Predictions of a model fitted to DFT for known or invented materials (not first-principles results)

[an ML model of a dielectric-dependent hybrid+SOC] BiGaO₃/KTa₀.₂₅Nb₀.₇₅O₃ heterojunction on Ba₀.₅Ca₀.₅ZrO₃(001) (remark: this method failed a lab check): CBO (KTa₀.₂₅Nb₀.₇₅O₃ relative to BiGaO₃) = -0.51 eV
[ML-r2SCAN] Ba₃O₁₂RbZr₄ (space group Im3̄m, cubic), neutral oxygen vacancy (V_O), O-rich: E_form = 0.09 eV